Estimates for ideal, clean interfaces

{"formula": "Ru(0001) deposited on Sn(100)", "xc": "ML-predicted r2SCAN+rVV10", "work per unit area to separate the interface into two free surfaces [J/m^2]": 3}
{"formula": "Fm-3m CoSi2(111) on Pm-3m SrTl(110)", "xc": "ML-predicted r2SCAN+rVV10", "work per unit area to separate the interface into two free surfaces [J/m^2]": 2}
{"formula": "ScGe(010) deposited on cubic GeTe(111)", "xc": "ML-predicted r2SCAN+rVV10", "remark": "this method failed a lab check: work of separation", "work per unit area to separate the interface into two free surfaces [J/m^2]": 1.1}
{"formula": "In(101) deposited on GeSb₂Te₄(0001)", "xc": "ML-predicted r2SCAN+rVV10", "remark": "this method failed a lab check: work of separation", "work per unit area to separate the interface into two free surfaces [J/m^2]": 0.5}
{"formula": "SrCO₃(001) deposited on cubic ZrO₂(110)", "xc": "ML-predicted r2SCAN+rVV10", "work per unit area to separate the interface into two free surfaces [J/m^2]": 1.4}
{"formula": "Sb(0001)/Si-ended X1 oxyorthosilicate-type La₂SiO₅(010) interface", "xc": "ML-predicted r2SCAN+rVV10", "remark": "this method failed a lab check: a work of adhesion's change between two substrates", "reversible work per unit area to separate the interface into two free surfaces [J/m^2]": 0.3}
{"formula": "Hf₂Ge(211) deposited on Ti₂GaC(0001)", "xc": "ML-predicted r2SCAN+rVV10", "work per unit area to separate the interface into two free surfaces [J/m^2]": 4}
{"formula": "TaON(100) deposited on CsAuCl₃(001)", "xc": "ML-predicted r2SCAN+rVV10", "work per unit area to separate the interface into two free surfaces [J/m^2]": 0.3}
{"formula": "MgPd(100) deposited on ScVO₄(110)", "xc": "ML-predicted r2SCAN+rVV10", "remark": "this method failed a lab check: work of separation", "work per unit area to separate the interface into two free surfaces [J/m^2]": 1.4}
{"formula": "rock-salt NbN(100) deposited on Mo₃Ge(100)", "xc": "ML-predicted r2SCAN+rVV10", "work per unit area to separate the interface into two free surfaces [J/m^2]": 3.1}
{"formula": "NdZn(100) deposited on SrMg(111)", "xc": "ML-predicted r2SCAN+rVV10", "work per unit area to separate the interface into two free surfaces [J/m^2]": 1.8}
{"formula": "CoSi(110) deposited on Sb₂Te(0001)", "xc": "ML-predicted r2SCAN+rVV10", "work per unit area to separate the interface into two free surfaces [J/m^2]": 0.8}
{"formula": "Nd₂O₃(0001) deposited on hexagonal BN(0001)", "xc": "ML-predicted r2SCAN+rVV10", "work per unit area to separate the interface into two free surfaces [J/m^2]": 0.2}
{"formula": "TaMoN(001) deposited on TaN(101̄1) (P6̄m2)", "xc": "ML-predicted r2SCAN+rVV10", "work per unit area to separate the interface into two free surfaces [J/m^2]": 2.8}
{"formula": "Pt(001) on N-ended MoN(11−20) (δ-MoN structure)", "xc": "ML-predicted r2SCAN+rVV10", "remark": "this method has passed no lab check, and failed one on pairs that react", "reversible work per unit area to separate the interface into two free surfaces [J/m^2]": 2.4}
{"formula": "Fm-3m Rh(111) on Pnma BaSi2O5(100)", "xc": "ML-predicted r2SCAN+rVV10", "remark": "this method failed a lab check: work of separation", "work per unit area to separate the interface into two free surfaces [J/m^2]": 0.4}
{"formula": "tetragonal MoO₂(101) deposited on CaGeN₂(100)", "xc": "ML-predicted r2SCAN+rVV10", "remark": "this method failed a lab check: work of separation", "work per unit area to separate the interface into two free surfaces [J/m^2]": 2.5}
{"formula": "I4/mmm NbPd3(101) on Fm-3m NbN(100)", "xc": "ML-predicted r2SCAN+rVV10", "work per unit area to separate the interface into two free surfaces [J/m^2]": 3.1}
{"formula": "Ama2 Sr2SnS4(010) on Cmc21 BaZnF4(010)", "xc": "ML-predicted r2SCAN+rVV10", "work per unit area to separate the interface into two free surfaces [J/m^2]": 0.6}
{"formula": "P6/mmm YCu5(11-21) on R-3m RbPrSe2(10-14)", "xc": "ML-predicted r2SCAN+rVV10", "remark": "this method failed a lab check: work of separation", "work per unit area to separate the interface into two free surfaces [J/m^2]": 1.1}
{"formula": "Fd-3m ScNi2(111) on C2/c CaAl4O7(110)", "xc": "ML-predicted r2SCAN+rVV10", "remark": "this method failed a lab check: work of separation", "work per unit area to separate the interface into two free surfaces [J/m^2]": 2.2}
{"formula": "C2/m Y2Si2O7(110) on P63/mmc WS2(0001)", "xc": "ML-predicted r2SCAN+rVV10", "work per unit area to separate the interface into two free surfaces [J/m^2]": 0.3}
{"formula": "Zr₂Se(010) deposited on Pt(111)", "xc": "ML-predicted r2SCAN+rVV10", "work per unit area to separate the interface into two free surfaces [J/m^2]": 4.6}
{"formula": "BaNb₇O₉(001) deposited on YPd₃(100)", "xc": "ML-predicted r2SCAN+rVV10", "work per unit area to separate the interface into two free surfaces [J/m^2]": 2.3}
{"formula": "TiRu(100) deposited on TiSi₂(021) (Cmcm)", "xc": "ML-predicted r2SCAN+rVV10", "work per unit area to separate the interface into two free surfaces [J/m^2]": 4.5}
{"formula": "InVO₄(010) deposited on SrZnO₂(001)", "xc": "ML-predicted r2SCAN+rVV10", "work per unit area to separate the interface into two free surfaces [J/m^2]": 2.3}
{"formula": "I4/mmm NbGa3(112) on C2/c BiVO4(010)", "xc": "ML-predicted r2SCAN+rVV10", "remark": "this method failed a lab check: work of separation", "work per unit area to separate the interface into two free surfaces [J/m^2]": 1.4}
{"formula": "ZnIn₂Se₄(100) deposited on SnO(001)", "xc": "ML-predicted r2SCAN+rVV10", "work per unit area to separate the interface into two free surfaces [J/m^2]": 0.2}
{"formula": "ScPt₃(111) deposited on Ta₂O₅(100)", "xc": "ML-predicted r2SCAN+rVV10", "remark": "this method failed a lab check: work of separation", "work per unit area to separate the interface into two free surfaces [J/m^2]": 1.7}
{"formula": "CeO₂(111) deposited on K₂Te(111)", "xc": "ML-predicted r2SCAN+rVV10", "work per unit area to separate the interface into two free surfaces [J/m^2]": 0.3}
{"formula": "Ru(101̄0) deposited on NbAs₂(201̄)", "xc": "ML-predicted r2SCAN+rVV10", "work per unit area to separate the interface into two free surfaces [J/m^2]": 3.9}
{"formula": "P213 ZrOS(100) on R-3m RbHoO2(0001)", "xc": "ML-predicted r2SCAN+rVV10", "work per unit area to separate the interface into two free surfaces [J/m^2]": 0.5}